ML-DFT-r2SCAN predicts that a neutral missing N atom (v(N)) in Cr3MoN6 [Pmc2_1, #26] (in the nitrogen-rich limit) has a formation energy E_f of 0.76 eV.